## a-Ta18.1Al12.2Sr9.1O36.4N24.2
ML-hybrid DFT (HSE06) results
remark: a learned potential made the glass
estimated band gap including tail states: 3.59 eV

## crystalline NbYC2/ZrO2, with 4.5 O/nm² at the interface
ML-DFT (r2SCAN) results
remark: a learned potential made the glass; this method failed a lab check
gate electrode EWF: 3.54 eV

## InAs(110) with a TaS2 overlayer
ML-DFT (r2SCAN) results
γ_int: 0.42 J m-2

## CuPtSc (Cmcm)
ML-DFT (r2SCAN) results
estimated energy gap: 0.00 eV

## Ni10S19(001) surface (P42/n)
ML-RPBE results
RPBE adsorption energy of CH3: 0.85 eV

## largely disordered Ba3Ni/ZrO2, with 2 O/nm² at the interface
ML-DFT (r2SCAN) results
remark: a learned potential made the glass; this method failed a lab check
gate electrode EWF: 3.40 eV

## InAs–Sr0.8Sc0.2O0.94N0.1 interface
ML-r²SCAN with hybrid band edges results
remark: a learned potential made the glass; this method failed a lab check
CBO (Sr0.8Sc0.2O0.94N0.1 relative to InAs): 2.34 eV

## Sn2V2Ta2C3 (C2/m)
ML-DFT (r2SCAN) results
E_f: -0.43 eV/atom

## amorphous Zr50B36Se14 oxynitride with 28% N
ML-r²SCAN+rVV10 results
remark: a learned potential made the glass
volumetric mass density: 4.52 g/cm³

## Sr on diamond(001)
ML-DFT (r2SCAN) results
γ_int: 3.55 J m-2

## Rh(111)–Li3PO4(110) interface
ML-r²SCAN+rVV10 with HSE06 band edges results
electron injection barrier: 4.88 eV

## ScRh3 on AlGaAs2(001)
ML-r²SCAN with HSE06 band edges results
remark: this method failed a lab check
electron injection barrier: 0.76 eV